Learned estimates of DFT results for known or invented materials (not calculations).

| Formula | Space group | Case | Method | Isotopically pure average lattice thermal conductivity at 300 K (r2SCAN, BTE) [W/m·K] |
|---|---|---|---|---|
| Hg2S16Si7 | I-42m, #121 | temperature: 300 | ML-DFT-r2SCAN | 0.90 |
| Ga2GeTe | P-4m2 | temperature: 300 | ML-DFT-r2SCAN | 15.6 |